Estimates, from a fitted model

Columns: ML-estimated C_44 [GPa]; ML-estimated fusion temperature [K]; ML-estimated thermal conductivity [W m⁻¹ K⁻¹]; ML-estimated modulus of elasticity [GPa]; ML-estimated formation enthalpy [eV atom⁻¹]
K₄Pd₂₃ = 56 1610 37 127 -0.03
RuC (ruthenium carbide) = 146 2108 73 399 0.11
NbGa₁.₈Al₀.₂ = 82 1584 13 209 -0.36
Al₀.₉₅In₀.₀₅ = 28.1 867 150 76 -0.02
B₂S₄Zn (R-3, #148) = 42.5 1144 5.9 97 -0.68
Al₀.₈Co₆.₂₈Ir₀.₀₄W₀.₈₈ = 161 1547 21 269 -0.10
Na₆DyCl₉ = 10.6 877 1.1 27.4 -2.24
Y₂O₂Se (yttrium oxyselenide) = 74 2341 8 161 -3.57
Ag₀.₉₂Pt₀.₀₈ (Fm-3m, #225) = 48.9 1251 230 102 -0.02
TmZn₂O₂C = 58 1766 3.5 173 -1.77
Fe0.9Ga0.1 = 110 1466 22 187 -0.05
CuSe₀.₂O₀.₈ = 18.8 1076 1.5 45.6 -0.59
NbVCo = 71 1639 14 203 -0.16
MgIrCl6 = 10.8 584 1.5 25.4 -1.13
MnY₂S₄ = 32.0 1797 3.1 67 -1.98
Sc₀.₁₉Si₀.₈₁ = 62 1236 27 161 -0.27
Ni0.982Co0.018O2H2 = 34.0 982 6.9 94 -1.13
GaAs0.25P0.75 = 67 1565 25 130 -0.49
Mg₃In₂Ge₃S₁₂ (Ia-3d, #230) = 23.8 1169 1.2 65 -0.92
TmNi₂Pt₂Si (I4/mmm, #139) = 70 1761 14 190 -0.81
YAg1.3Al0.7 (P6/mmm) = 42.6 1306 18 97 -0.40
Ir₀.₉₇Re₀.₀₃ = 255 2674 110 528 0.01
Ni₅Sc₃ = 57 1434 23 149 -0.50
CsMgF₃ (cesium magnesium fluoride) = 23.4 1124 2.3 65 -3.56
Y8Mo3Se5 = 36.8 1846 3.7 100 -1.25
SiS = 10.3 1183 10 51 -0.59
ZnTi = 92 1397 31 134 -0.23
V₀.₉Cr₀.₁ = 34.9 1955 25 124 -0.03
CuMg(CO₃)₂ = 46.8 1207 5.4 141 -1.79
AlV20Ga3 = 74 1638 7.0 176 -0.17
Zr6Br3N11 = 37.7 1797 6.1 126 -1.45
Lu0.61Nb0.39 = 28.8 1691 13 80 -0.03